Neural-network predictions for real and hypothetical materials (not simulated directly):

[ML-r²SCAN] (112)-oriented ZrBi2 surface in I4/mmm: surface energy = 0.6 J/m²
[ML-r²SCAN+rVV10] a-Se78S17P5 (remark: a learned potential made the glass): formation energy = 0.1 eV/atom
[ML-HSE06+SOC] Al0.875Ga0.125P0.5625Sb0.4375–Si0.5625Ge0.4375 heterointerface, (001) orientation, at the in-plane lattice constant of Si (remark: this method failed a lab check): hole barrier from the first layer into the second = 0.0 eV
[ML-r²SCAN] Sr3CaBi2O9 in P-1: formation energy = -2.2 eV per atom